A fitted model's guesses for known or invented materials (not calculations)

a-SiO2/a-HfO2 (oxide layer: 50% Eu + 50% Ga) by ML-r²SCAN (remark: a learned potential made the glass; this method failed a lab check; the HfO2 is largely crystalline) -> threshold shift -0.220 V
a-SiO2/a-HfO2 (oxide layer: 75% Li + 25% Be) by ML-r²SCAN (remark: a learned potential made the glass; this method failed a lab check; the HfO2 is largely crystalline) -> threshold shift -0.677 V
a-SiO2/a-HfO2 (oxide layer: 75% Ba + 25% Ge) by ML-r²SCAN (remark: a learned potential made the glass; this method failed a lab check; the HfO2 is largely crystalline) -> threshold shift -1.127 V
a-SiO2/a-HfO2 (oxide layer: 50% Ba + 50% Yb) by ML-r²SCAN (remark: a learned potential made the glass; this method failed a lab check; the HfO2 is largely crystalline) -> threshold shift -0.917 V
a-SiO2/a-HfO2 (oxide layer: 50% Sm + 50% Ta) by ML-r²SCAN (remark: a learned potential made the glass; this method failed a lab check; the HfO2 is largely crystalline) -> threshold shift -0.246 V
amorphous SiO2/HfO2 with an oxide layer of 75% Ag and 25% Ta by ML-r²SCAN (remark: a learned potential made the glass; this method failed a lab check; the HfO2 is largely crystalline) -> threshold shift -0.857 V
stack with a mixed oxide of tantalum (50%) and tungsten (50%) between amorphous SiO2 and amorphous HfO2 at a coverage of 3.6×10¹⁴ cations/cm² by ML-r²SCAN (remark: a learned potential made the glass; this method failed a lab check; the HfO2 is largely crystalline) -> threshold shift -0.231 V
amorphous SiO2/HfO2 with an oxide layer of 75% Ra and 25% P by ML-r²SCAN (remark: a learned potential made the glass; this method failed a lab check; the HfO2 is largely crystalline) -> threshold shift -1.097 V
a-SiO2/a-HfO2 (oxide layer: 75% Ba + 25% Zr) by ML-r²SCAN (remark: a learned potential made the glass; this method failed a lab check; the HfO2 is largely crystalline) -> threshold shift -1.134 V
a-SiO2/a-HfO2 (oxide layer: 75% Y + 25% Yb) by ML-r²SCAN (remark: a learned potential made the glass; this method failed a lab check; the HfO2 is largely crystalline) -> threshold shift -0.365 V
a-SiO2/a-HfO2 (oxide layer: 75% Sr + 25% U) by ML-r²SCAN (remark: a learned potential made the glass; this method failed a lab check; the HfO2 is largely crystalline) -> threshold shift -0.749 V
a-SiO2/a-HfO2 (oxide layer: 75% Tl + 25% Na) by ML-r²SCAN (remark: a learned potential made the glass; this method failed a lab check; the HfO2 is largely crystalline) -> threshold shift -1.295 V
amorphous SiO2/HfO2 with an oxide layer of 75% Dy and 25% Ta by ML-r²SCAN (remark: a learned potential made the glass; this method failed a lab check; the HfO2 is largely crystalline) -> threshold shift -0.268 V
a-SiO2/a-HfO2 (oxide layer: 50% In + 50% Ho) by ML-r²SCAN (remark: a learned potential made the glass; this method failed a lab check; the HfO2 is largely crystalline) -> threshold shift -0.222 V
a-SiO2/a-HfO2 (oxide layer: 50% Ca + 50% Sc) by ML-r²SCAN (remark: a learned potential made the glass; this method failed a lab check; the HfO2 is largely crystalline) -> threshold shift -0.524 V
a-SiO2/a-HfO2 (oxide layer: 50% Hg + 50% Li) by ML-r²SCAN (remark: a learned potential made the glass; this method failed a lab check; the HfO2 is largely crystalline) -> threshold shift -0.969 V
amorphous SiO2/HfO2 with a dipole layer of Sn oxide (10.9×10¹⁴ cations/cm²) by ML-r²SCAN (remark: a learned potential made the glass; this method failed a lab check; the HfO2 is largely crystalline) -> threshold shift -0.016 V
amorphous SiO2/HfO2 with an oxide layer of 75% Ca and 25% Tc by ML-r²SCAN (remark: a learned potential made the glass; this method failed a lab check; the HfO2 is largely crystalline) -> threshold shift -0.674 V
amorphous SiO2/HfO2 with an oxide layer of 50% Li and 50% Zr by ML-r²SCAN (remark: a learned potential made the glass; this method failed a lab check; the HfO2 is largely crystalline) -> threshold shift -0.561 V
a-SiO2/a-HfO2 (oxide layer: 50% Li + 50% U) by ML-r²SCAN (remark: a learned potential made the glass; this method failed a lab check; the HfO2 is largely crystalline) -> threshold shift -0.594 V
a-SiO2/a-HfO2 (oxide layer: 50% C + 50% Gd) by ML-r²SCAN (remark: a learned potential made the glass; this method failed a lab check; the HfO2 is largely crystalline) -> threshold shift -0.480 V
a-SiO2/a-HfO2 (oxide layer: 75% Dy + 25% Sm) by ML-r²SCAN (remark: a learned potential made the glass; this method failed a lab check; the HfO2 is largely crystalline) -> threshold shift -0.415 V
stack with a mixed oxide of aluminum (50%) and titanium (50%) between amorphous SiO2 and amorphous HfO2 at a coverage of 10.9×10¹⁴ cations/cm² by ML-r²SCAN (remark: a learned potential made the glass; this method failed a lab check; the HfO2 is largely crystalline) -> threshold shift 0.081 V
a-SiO2/a-HfO2 (oxide layer: 50% Pr + 50% Tc) by ML-r²SCAN (remark: a learned potential made the glass; this method failed a lab check; the HfO2 is largely crystalline) -> threshold shift -0.434 V
a-SiO2/a-HfO2 (oxide layer: 75% Ce + 25% Dy) by ML-r²SCAN (remark: a learned potential made the glass; this method failed a lab check; the HfO2 is largely crystalline) -> threshold shift -0.458 V
a-SiO2/a-HfO2 (oxide layer: 75% Pm + 25% Sr) by ML-r²SCAN (remark: a learned potential made the glass; this method failed a lab check; the HfO2 is largely crystalline) -> threshold shift -0.748 V
a-SiO2/a-HfO2 (oxide layer: 75% Nb + 25% Ti) by ML-r²SCAN (remark: a learned potential made the glass; this method failed a lab check; the HfO2 is largely crystalline) -> threshold shift -0.198 V
a-SiO2/a-HfO2 (oxide layer: 50% Lu + 50% La) by ML-r²SCAN (remark: a learned potential made the glass; this method failed a lab check; the HfO2 is largely crystalline) -> threshold shift -0.449 V
a-SiO2/a-HfO2 (oxide layer: 50% Ce + 50% Ra) by ML-r²SCAN (remark: a learned potential made the glass; this method failed a lab check; the HfO2 is largely crystalline) -> threshold shift -0.744 V
a-SiO2/a-HfO2 (oxide layer: 75% Ti + 25% Nb) by ML-r²SCAN (remark: a learned potential made the glass; this method failed a lab check; the HfO2 is largely crystalline) -> threshold shift -0.121 V
a-SiO2/a-HfO2 (oxide layer: 75% Na + 25% Tb) by ML-r²SCAN (remark: a learned potential made the glass; this method failed a lab check; the HfO2 is largely crystalline) -> threshold shift -1.353 V